Machine-learning estimates, not calculations

ML-predicted r²SCAN+rVV10 gives a film of TiAl (110) on CsPbCl3 (110) (remark: this method failed a lab check: work of separation) a work of interfacial separation of 0.66 J/m2.

ML-predicted r²SCAN+rVV10 gives a film of Mo2N (100) on As2S3 (010) (remark: this method failed a lab check: work of separation) a work of interfacial separation of 1.52 J/m2.

ML-predicted r²SCAN+rVV10 gives the Al-terminated Ti3AlC2 (0001) (312 MAX structure)/TiN (001) interface (remark: this method has passed no lab check, and failed one on pairs that react) a work of separation (WoS) of 1.43 J/m2.

ML-predicted r²SCAN+rVV10 predicts that Fd-3m LaRh2(110) on Fm-3m Al(100) has a work of interfacial separation of 3.55 J/m2.

ML-predicted r²SCAN+rVV10 predicts that a film of HoTl (100) on hexagonal La (0001) has a work of interfacial separation of 2.2 J/m2.

ML-predicted r²SCAN+rVV10 gives a film of VTc (111) on CrO2 (100) a work of interfacial separation of 2.98 J/m2.

ML-predicted r²SCAN+rVV10 predicts that a film of Na (110) on ThTe (111) has a work of interfacial separation of 0.61 J/m2.

ML-predicted r²SCAN+rVV10 gives a film of FeAl6 (111) on hexagonal La (0001) a work of interfacial separation of 2.44 J/m2.

ML-predicted r²SCAN+rVV10 predicts that the ZrO2 (001) (baddeleyite structure)/Ag (001) interface (remark: this method failed a lab check: a work of adhesion's change between two substrates) has a work of separation (WoS) of 0.8 J/m2.

ML-predicted r²SCAN+rVV10 predicts that the MoB (110) (α-MoB structure)/Ni (111) interface (remark: this method has passed no lab check, and failed one on pairs that react) has a work of separation (WoS) of 4.25 J/m2.

ML-predicted r²SCAN+rVV10 gives Fm-3m Cu(100) on P-3m1 Sc2C(10-10) a work of interfacial separation of 2.54 J/m2.

ML-predicted r²SCAN+rVV10 gives Fm-3m Ac(110) on Pm-3m ScAl3(100) a work of interfacial separation of 1.86 J/m2.